Approximate values from a learned model.

Formula, Symmetry, System, Theory, Tensile surface stress averaged over directions [N/m]
V5NiS6F2(211), "P-4m2, #115", -, ML-DFT (r2SCAN), 0.51
BaMn(PO4)F2, P21/c, (010) surface, ML-r2SCAN+U, 0.31
Sc5Pd2(110), "C2/c, #15", -, ML-DFT (r2SCAN), 0.81
Hf3InC(001), "Cmcm, #63", -, ML-DFT (r2SCAN), 2.14
CeGe3O8(10-1), "P-1, #2", -, ML-DFT (r2SCAN), 1.30
La4ScAl13AgPt, P3m1, (11-20) surface, ML-DFT (r2SCAN), 1.05
In3Ga3GeTe10(0001), "R-3m, #166", -, ML-r2SCAN+rVV10, 0.16
NbNiGe, Pnma, (210) surface, ML-DFT (r2SCAN), 3.04